Predictions of a model fitted to DFT for possibly hypothetical materials:

ThZrTlSe4Cl3 (P21/m)
functional: ML-r2SCAN+rVV10
hole effective mass: 0.98 m_e

C2H7B7ClIP2 (P21/c)
functional: ML-r2SCAN+rVV10
hole effective mass: 5.5 m_e

trigonal MnPaCl6 (No. 162)
functional: ML-r2SCAN+U+rVV10
hole effective mass: 21.2 m_e

monoclinic NiIrCl5 (No. 12)
functional: ML-r2SCAN+U+rVV10
hole effective mass: 2.66 m_e

ThSiC2 (P212121)
functional: ML-DFT (r2SCAN)
hole effective mass: 0.97 m_e

rhombohedral BiCuSc2O6 (No. 146)
functional: ML-DFT (r2SCAN)
hole effective mass: 7.1 m_e

orthorhombic Fe3As2O4Br4 (No. 64)
functional: ML-r2SCAN+U+rVV10
hole effective mass: 15.4 m_e

monoclinic Cs2NaTl3Cl6 (No. 12)
functional: ML-r2SCAN+rVV10
hole effective mass: 2.62 m_e